## hexagonal sodium phosphide (0001)/orthorhombic iron diphosphide (101) stack
ML-r²SCAN+rVV10 with HSE06 band edges results
valence band step from FeP₂ to Na₃P: -0.14 eV

## Sn [Im-3m], dilute Cr solute
ML-DFT-r2SCAN results
ΔH_sol (elemental solute reference): 0.85 eV

## PdCd2F8 [C2/m]
ML-r²SCAN+rVV10 results
ΔH_f: -2.02 eV per atom

## amorphous zirconia with a largely disordered yttrium metal gate, interfacial oxygen 4.5 nm⁻²
ML-DFT-r2SCAN results
remark: a learned potential made the glass; this method failed a lab check
EWF: 3.45 eV

## amorphous hafnium oxide with a Sn₃Ru metal gate
ML-DFT-r2SCAN results
remark: a learned potential made the glass; this method failed a lab check
EWF: 4.25 eV

## RuCa₆N₅ [Cmcm, no. 63]
ML-DFT-r2SCAN results
remark: without LO-TO splitting
ω_max(Γ): 767 1/cm

## Ti₂ScTlN₂ [P6₃/mmc, no. 194]
ML-DFT (LDA) results
shear modulus: 112 GPa

## junction between AlAs₀.₃₁₂₅Sb₀.₆₈₇₅ and MgSe₀.₇₅Te₀.₂₅ on InP(001)
ML-HSE06 with spin–orbit coupling results
remark: this method failed a lab check
conduction band step from AlAs₀.₃₁₂₅Sb₀.₆₈₇₅ to MgSe₀.₇₅Te₀.₂₅: -0.08 eV

## Ga₅Rh₆Si [Immm, no. 71]
ML-DFT-r2SCAN results
bare plasma frequency ω_pl: 5.08 eV

## amorphous Al₀.₅Si₀.₃₈La₀.₁₂O₁.₂₉₃N₀.₂₆₅
an ML model of a learned potential results
mass density ρ_m: 3.31 g/cm^3

## Ir₂SrO₅ [Pm, no. 6]
ML-DFT-r2SCAN results
estimated energy gap: 0.00 eV

## Al28ZnSi2Ni [Amm2]
ML-r²SCAN, quasi-harmonic to first order results
r2SCAN-calculated average linear thermal expansivity at room temperature: 16.6 10⁻⁶/K